Machine-learning estimates, not calculations

tetragonal CuGaSe2 (101) on top of cubic ZnSe (110) by ML-predicted r2SCAN+rVV10 -> work of separation 0.34 J/m2
cubic TaIr3 (110) on top of cubic SrHg (110) by ML-predicted r2SCAN+rVV10 -> work of separation 3.2 J/m2